ML estimates for known or invented materials:

[ML-HSE06] amorphous Si-Y-O-N (cation ratio Si:Y = 72:28, N/(N+O) = 0.38) (remark: a learned potential made the glass): predicted bandgap with tail states = 4.48 eV
[ML-r²SCAN+rVV10] PO2 in P-1 (remark: without LO-TO splitting): highest phonon wavenumber at q = 0 (without LO–TO splitting) = 1258 cm⁻¹
[ML-HSE06] Sr4Sn3O10 in I4/mmm, interstitial O (remark: further charges may be stable): transition level ε(0/+) measured from the VBM = 0.73 eV
[ML-r²SCAN] TmSc3O6 in P2_1/m (remark: without LO-TO splitting): highest phonon wavenumber at q = 0 (without LO–TO splitting) = 681 cm⁻¹
[ML-r²SCAN] CaMg4Ge2(001) surface in P4_2/mnm: r2SCAN-calculated hydrogen adsorption energy ΔE_H = -0.48 eV
[ML-r²SCAN+rVV10] amorphous P–N (58 at.% P and 42 at.% N, mass density 2.795 g cm⁻³) (remark: a learned potential made the glass): energy of formation ΔEf = -0.45 eV per atom
[ML-r²SCAN+rVV10 with HSE06 band edges] cubic ZnS (110) covered by VH2 (111) (remark: this method failed a lab check): Schottky barrier Φn = 1.33 eV
[ML-r²SCAN+rVV10] Sb (0001)/monolayer WS2 junction: work of separation without relaxation = 0.25 J/m2
[ML-r²SCAN+rVV10 with HSE06 band edges] In(SeH)Se in Cc, H on In's site, in the growth that favours it most (remark: further charges may be stable): E_form (EF at midgap) = 1.04 eV
[ML-HSE06] Sr3Mn2O8(0001) surface in R-3m, from the bulk band edges: valence band maximum below the vacuum level = 4.63 eV
[ML-r²SCAN+rVV10] ZnRh2Si in Fm-3m: compression modulus = 239 GPa
[an ML model of a dielectric-dependent hybrid+SOC] interface of β-AlInxGa1−xO3 (x = 0.25) with β-(AlxIn1−x)2O3 (x = 0.75) (substrate: β-AlIn0.25Ga0.75O3(001)) (remark: this method failed a lab check): conduction-band edge of β-Al1.5In0.5O3 above that of β-AlIn0.25Ga0.75O3 = 0.26 eV
[ML-r²SCAN] Si10In3S3 in P-62m, neutral Si vacancy, Si-rich: formation energy E_f = 1.35 eV
[an ML model of a learned potential] amorphous Si77La17Ti6 oxynitride with 33% N: density ρ = 3.41 g/cm^3
[ML-r²SCAN] Cs3Sm5Ag2S10 in P3: compression modulus = 47.4 GPa
[ML-r²SCAN] LaCoGe2 in Cmcm: plasma frequency ωp = 3.23 eV